A fitted model's guesses for possibly hypothetical materials.

When amorphous Si53B47 oxynitride with 60% N is calculated with ML-r2SCAN with HSE06's shift (remark: a learned potential made the glass; this method failed a lab check), the predicted E_Tauc is 4.74 eV.
When a-Ge10S82Te8 is calculated with ML-r2SCAN with HSE06's shift (remark: a learned potential made the glass; this method failed a lab check), the predicted E_Tauc is 1.88 eV.
We ran ML-r2SCAN with HSE06's shift on a-Hf0.65Si0.25Ti0.1O2 (remark: a learned potential made the glass; this method failed a lab check) and found that its predicted E_Tauc is 4.44 eV.
When amorphous Si81Sc19 oxide is calculated with ML-r2SCAN with HSE06's shift (remark: a learned potential made the glass; this method failed a lab check), the predicted E_Tauc is 6.34 eV.
We ran ML-r2SCAN with HSE06's shift on a-Nb0.71P0.29O2.5 (remark: a learned potential made the glass; this method failed a lab check) and found that its predicted E_Tauc is 4.20 eV.
We ran ML-r2SCAN with HSE06's shift on a-Ti0.43Lu0.27Al0.27Hf0.03O1.73 (remark: a learned potential made the glass; this method failed a lab check) and found that its predicted E_Tauc is 4.33 eV.
We ran ML-r2SCAN with HSE06's shift on a-Ta0.52B0.3Si0.18O2.11 (remark: a learned potential made the glass; this method failed a lab check) and found that its predicted E_Tauc is 4.97 eV.
When amorphous Al74Hf10Si8La8 oxynitride with 51% N is calculated with ML-r2SCAN with HSE06's shift (remark: a learned potential made the glass; this method failed a lab check), the predicted E_Tauc is 4.28 eV.
We ran ML-r2SCAN with HSE06's shift on amorphous Zr41B31Y28 oxide (remark: a learned potential made the glass; this method failed a lab check) and found that its predicted E_Tauc is 5.38 eV.
We ran ML-r2SCAN with HSE06's shift on a-As36Se29Te35 (remark: a learned potential made the glass; this method failed a lab check) and found that its predicted E_Tauc is 0.96 eV.
We ran ML-r2SCAN with HSE06's shift on a-W0.52Ba0.29Si0.14Sr0.05O2.18 (remark: a learned potential made the glass; this method failed a lab check) and found that its predicted E_Tauc is 4.61 eV.
When a-Lu0.79Al0.21OxNy (N/(N+O) = 0.3) is calculated with ML-r2SCAN with HSE06's shift (remark: a learned potential made the glass; this method failed a lab check), the predicted E_Tauc is 3.62 eV.